Surrogate-model predictions

Rb2PtCl6(100) [Fm-3m] covered by LaNi2(110) [Fd-3m] | ML-r2SCAN+rVV10 (remark: this method failed a lab check: work of separation) | ideal work of separation: 1.46 J m-2
Fm-3m Au(110) on Cmcm ZrSi(010) | ML-r2SCAN+rVV10 | ideal work of separation: 2.48 J m-2
I4/mcm Ta2B(101) on Fm-3m RbCl(100) | ML-r2SCAN+rVV10 (remark: this method failed a lab check: work of separation) | ideal work of separation: 0.67 J m-2
RuP$_2$(010) on top of Bi$_2$TeO$_5$(100) | ML-r2SCAN+rVV10 | ideal work of separation: 0.72 J m-2
TaIr$_3$(100) on top of Cr$_3$C$_2$(100) | ML-r2SCAN+rVV10 | ideal work of separation: 5.94 J m-2
P63/mmc Ti3SiC2(0001) on R-3m Ti8C5(0001) | ML-r2SCAN+rVV10 | ideal work of separation: 5.55 J m-2
I4/m Nb4N5(100) on P-3m1 Ta2C(0001) | ML-r2SCAN+rVV10 | ideal work of separation: 3.88 J m-2
BaMoO$_3$(110) on top of Sn(110) | ML-r2SCAN+rVV10 | ideal work of separation: 0.95 J m-2
TbHg(100) on top of CaZnF$_4$(101) | ML-r2SCAN+rVV10 (remark: this method failed a lab check: work of separation) | ideal work of separation: 2.36 J m-2
LiTl(111) on top of Al(111) | ML-r2SCAN+rVV10 | ideal work of separation: 1.22 J m-2
Pa(110) on top of Ta$_2$AlC(0001) | ML-r2SCAN+rVV10 | ideal work of separation: 4.59 J m-2
I-42d CdSnAs2(100) on F-43m ZnTe(100) | ML-r2SCAN+rVV10 | ideal work of separation: 0.64 J m-2
P-6m2 WC(11-20) on Fm-3m Ca(111) | ML-r2SCAN+rVV10 | ideal work of separation: 2.56 J m-2
SrRuO$_3$(010) on top of LaMg(100) | ML-r2SCAN+rVV10 | ideal work of separation: 5.74 J m-2
Pd(110) on top of TlInSe$_2$(211) | ML-r2SCAN+rVV10 (remark: this method failed a lab check: work of separation) | ideal work of separation: 2.03 J m-2
R3m ZrCl2(0001) on F-43m CdS(110) | ML-r2SCAN+rVV10 | ideal work of separation: 0.25 J m-2
LiGa(111) on top of RaF$_2$(111) | ML-r2SCAN+rVV10 (remark: this method failed a lab check: work of separation) | ideal work of separation: 1.03 J m-2
CoAl(110) on top of Gd$_2$BiO$_2$(101) | ML-r2SCAN+rVV10 | ideal work of separation: 1.46 J m-2
R-3 Y6WO12(01-12) on Pn-3m Ag2O(110) | ML-r2SCAN+rVV10 | ideal work of separation: 1.37 J m-2
α-W(110) on top of CaBr$_2$(010) | ML-r2SCAN+rVV10 (remark: this method failed a lab check: work of separation) | ideal work of separation: 0.71 J m-2
MgMoN$_2$(10$\bar{1}$2) on top of KAuO$_2$(011) | ML-r2SCAN+rVV10 | ideal work of separation: 0.78 J m-2
Fm-3m Pd(110) on Immm LiC(101) | ML-r2SCAN+rVV10 (remark: this method failed a lab check: work of separation) | ideal work of separation: 1.73 J m-2
cubic BN(110) on top of Cu$_2$CdGeTe$_4$(110) | ML-r2SCAN+rVV10 | ideal work of separation: 0.43 J m-2
VB(001) on top of fcc Co(110) | ML-r2SCAN+rVV10 | ideal work of separation: 4.59 J m-2
InTaO$_4$(010) on top of Fe$_2$O$_3$(10$\bar{1}$1) | ML-r2SCAN+rVV10 | ideal work of separation: 1.52 J m-2
PbTe(110) on top of RuSi(100) | ML-r2SCAN+rVV10 | ideal work of separation: 1.32 J m-2
Fm-3m Ag(110) on Im-3m Na(110) | ML-r2SCAN+rVV10 | ideal work of separation: 1.24 J m-2
V(110) on top of Ba$_2$BiSbO$_6$(01$\bar{1}$2) | ML-r2SCAN+rVV10 (remark: this method failed a lab check: work of separation) | ideal work of separation: 1.57 J m-2
Al(100) on top of TiTe$_2$(0001) | ML-r2SCAN+rVV10 | ideal work of separation: 0.55 J m-2
ScPt(111) on top of NiAl(110) | ML-r2SCAN+rVV10 | ideal work of separation: 3.01 J m-2
Ca(110) on top of ScSe(100) | ML-r2SCAN+rVV10 | ideal work of separation: 0.93 J m-2
Fm-3m Co2MnGa(110) on P63/mmc K3P(10-10) | ML-r2SCAN+rVV10 (remark: this method failed a lab check: work of separation) | ideal work of separation: 0.72 J m-2